Q: What does ML-r²SCAN give for a (0001)-oriented Sc2VC2S surface (P-3m1, #164)?
A: The work function is 5.34 eV.

Q: What does ML-r²SCAN give for Zr2Ga deposited on AlN(10-10)?
A: The interface energy is 1.52 J/m².

Task: estimate the ML-r²SCAN result for TiVAg (I4/mmm, #139).
Answer: formation energy 0.00 eV per atom

Q: What does ML-r²SCAN+rVV10 with HSE06 band edges give for the interface between Ir(001) and 4H-structured SiC(11−20)?
A: The electron barrier is 1.78 eV.

Q: What does ML-r²SCAN give for a (001)-oriented Cu2TaAl surface (P21, #4)?
A: The work function is 4.53 eV.

Task: estimate the ML-r²SCAN+rVV10 result for NaSr2AgTe2Cl2 (R-3m, #166).
Answer: mean electron effective mass 0.34 electron masses

Q: What does ML-r²SCAN give for SrMgSF2 (P4mm, #99)?
A: The electronic permittivity is 3.05.

Q: What does ML-r²SCAN+rVV10 with HSE06 band edges give for Ba2SnO4(001) with a cubic C(100) overlayer?
A: The valence offset (film less substrate) is 0.73 eV.